ML-DFT-HSE06 predicts that a Li dopant on a Mn site in Mn2CdCu6Si3Se6Br6 (I222) (remark: further charges may be stable) has a transition level ε(0/-) measured from the VBM of 0.3 eV.

ML-DFT-HSE06 predicts that a Mg dopant on an In site in Cu2InAlS4 (I-4) (remark: further charges may be stable) has a transition level ε(0/-) measured from the VBM of 0.1 eV.

ML-r²SCAN with HSE06 band edges gives a missing Mn atom in CaMnHf2Se6 (I41/amd) (remark: further charges may be stable) a transition level ε(0/-) measured from the VBM of 0.4 eV.

ML-DFT-HSE06 predicts that a Mg dopant on a Ga site in ordered Ga0.25Al0.75P (P-43m) (remark: further charges may be stable) has a transition level ε(0/-) measured from the VBM of 0.1 eV.

ML-r²SCAN with HSE06 band edges gives a missing S atom in Na2CdGeS4 (Pmn21) (remark: further charges may be stable) a transition level ε(0/-) measured from the VBM of 2.8 eV.

ML-DD-RSH-CAM predicts that P on Se's site in CdAl4P4Se (R3m) (remark: further charges may be stable) has a transition level ε(0/-) measured from the VBM of 0.7 eV.

ML-DD-RSH-CAM predicts that a K dopant on a Ba site in BaZnAsF (P4/nmm) (remark: further charges may be stable) has a transition level ε(0/-) measured from the VBM of 0.0 eV.

ML-DFT-HSE06 gives O on F's site in K3Zn2F7 (I4/mmm) (remark: further charges may be stable) a transition level ε(0/-) measured from the VBM of 3.0 eV.

ML-r²SCAN with HSE06 band edges gives S on F's site in RaCa3F8 (Pm-3m) (remark: further charges may be stable) a transition level ε(0/-) measured from the VBM of 4.5 eV.

ML-DFT-HSE06 gives a Sb dopant on a Te site in SnTe (Pnma) (remark: further charges may be stable) a transition level ε(0/-) measured from the VBM of 0.0 eV.

ML-DFT-HSE06 gives a N dopant on a Te site in In3TaTe4 (C2) (remark: further charges may be stable) a transition level ε(0/-) measured from the VBM of 0.1 eV.

ML-r²SCAN with HSE06 band edges predicts that a missing Tm atom in Tm3BaO6 (P-1) (remark: further charges may be stable; 4f levels left out) has a transition level ε(0/-) measured from the VBM of 1.2 eV.

ML-r²SCAN+rVV10 with HSE06 band edges gives a C dopant on a Te site in GaTe (P63/mmc) (remark: further charges may be stable) a transition level ε(0/-) measured from the VBM of 0.1 eV.

ML-r²SCAN+rVV10 with HSE06 band edges predicts that a N dopant on a P site in ordered ZnAs0.5P0.5 (Pca21) (remark: further charges may be stable) has a transition level ε(0/-) measured from the VBM of 1.0 eV.

ML-DFT-HSE06 gives a Ni dopant on a Zn site in CaZn2Sb2 (P-3m1) (remark: further charges may be stable) a transition level ε(0/-) measured from the VBM of 0.1 eV.

ML-r²SCAN with HSE06 band edges predicts that a Sr-on-In antisite defect in SrIn2O4 (Fd-3m) (remark: further charges may be stable) has a transition level ε(0/-) measured from the VBM of 1.0 eV.